These calculated values have been blurred a little, so none is exact

According to approximate hybrid DFT (HSE06), a complex of hafnium-site strontium and an interstitial copper atom in monoclinic HfO2 (remark: the host may rearrange around Sr_Hf–Cu_i(-3)) has a pair binding energy (positive = bound) for Sr_Hf^2- + Cu_i^- -> (Sr_Hf–Cu_i)^3- of 0.21 eV.
At the approximate hybrid DFT (HSE06) level, a complex of hafnium-site strontium and zirconium-site yttrium in HfZrO4 (Pc, monoclinic) (compositionally ordered alloy) shows a pair binding energy (positive = bound) for Sr_Hf^2- + Y_Zr^- -> (Sr_Hf–Y_Zr)^3- of -0.35 eV.